Mn in Fm-3m, dilute Ba solute; ML-r2SCAN; heat of solution from its element: 4.33 eV
R-3m KBiS2(10-14) on P63/mmc Na3Sb(0001); ML-r2SCAN+rVV10 (remark: this method failed a lab check); work of separation: 0.57 J/m²
Fr2NaAsF6 in Fm-3m; ML-r2SCAN; electron effective mass: 2.10 m_e
Ba<sub>2</sub>ReZnN (barium rhenium zinc nitride) in P4/mmm; ML-r2SCAN+rVV10; bulk modulus: 61 GPa
Ti in P63/mmc, dilute Mn solute; ML-r2SCAN; heat of solution from its element: 0.12 eV
Al-Cr-Ru compound Al<sub>2</sub>CrRu in Pm-3m; ML-r2SCAN (remark: without LO-TO splitting); highest zone-center phonon: 354 cm-1
KCsRe<sub>2</sub>O<sub>8</sub> (potassium cesium rhenium oxide) in P-1; ML-r2SCAN; bulk modulus: 16.6 GPa
RbMn(MoO<sub>4</sub>)<sub>2</sub> in C2/m; ML-r2SCAN+U; hole mass: 12.2 m_e